Estimated by a model fitted to DFT

ML-estimated r2SCAN+rVV10 predicts that I4/mmm In(110) on Fm-3m Pd(100) has a W_sep of 3.51 J/m2.
ML-estimated r2SCAN+rVV10 gives Fe4N(111) (Pm-3m) covered by Al(100) (Fm-3m) a W_sep of 3.82 J/m2.